| formula | symmetry | theory | spin-splitting coefficient αCB [eV Å] |
|---|---|---|---|
| CsBiHgBr6 | P312 | ML-r2SCAN + spin-orbit coupling | 0.4069 |
| trigonal barium uranium hafnium sulfide (BaUHfS6) | No. 163 | ML-r2SCAN + spin-orbit coupling | 0.0000 |
| monoclinic silver lithium cerium sulfide (Ag3LiCe2S6) | No. 12 | ML-r2SCAN + spin-orbit coupling | 0.0000 |
| rhombohedral rubidium silver nitride (Rb5AgN2) | No. 166 | ML-r2SCAN + spin-orbit coupling | 0.0000 |
| tetragonal scandium platinum tin telluride (Sc2Pt2SnTe) | No. 122 | ML-r2SCAN + spin-orbit coupling | 0.2338 |
| triclinic Li3GaH4I3Cl2 | No. 2 | ML-r2SCAN + spin-orbit coupling | 0.0000 |
| monoclinic Rb2CdTe3IrO13 | No. 4 | ML-r2SCAN + spin-orbit coupling | 0.1218 |
| monoclinic KSbO2F2 | No. 14 | ML-r2SCAN + spin-orbit coupling | 0.0000 |
| monoclinic thallium bismuth oxide (Tl2Bi2O7) | No. 4 | ML-r2SCAN + spin-orbit coupling | 0.1156 |
| rhombohedral Sr2ZrTl2Te3RuO17 | No. 166 | ML-r2SCAN + spin-orbit coupling | 0.0000 |
| tetragonal Rb2SnO2(OH)4 | No. 139 | ML-r2SCAN + spin-orbit coupling | 0.0000 |
| monoclinic potassium rubidium silver phosphide (KRb2Ag3P2) | No. 10 | ML-r2SCAN + spin-orbit coupling | 0.0000 |
| triclinic PtC10N2H8Br2F2 | No. 2 | ML-r2SCAN + spin-orbit coupling | 0.0000 |
| orthorhombic strontium ruthenium silver fluoride (SrRuAg2F8) | No. 47 | ML-r2SCAN + spin-orbit coupling | 0.0000 |
| orthorhombic Cs4Nb9Sb3O32 | No. 59 | ML-r2SCAN + spin-orbit coupling | 0.0000 |
| tetragonal Mg4SiP4 | No. 137 | ML-r2SCAN + spin-orbit coupling | 0.0000 |